Surrogate-model predictions

* tantalum arsenide (001)/Co2FeAl (100) interface: estimated r2SCAN+rVV10 W_sep 2.78 J/m2
* Ta2GaC (0001)/VIr3 (110) interface: estimated r2SCAN+rVV10 W_sep 6.42 J/m2